Rough figures, taken from calculations and perturbed at random

We ran approximate r2SCAN on the -1 state of interstitially diffusing Sb in MgO (Fm-3m) (rock-salt) and found that its migration barrier (in all three dimensions) is 0.51 eV.

When Nb at a site normally held by Zr and the V_O defect on neighbouring sites in m-ZrO2 is calculated with approximate HSE06, the transition level above valence band (+2/+1) is 3.56 eV.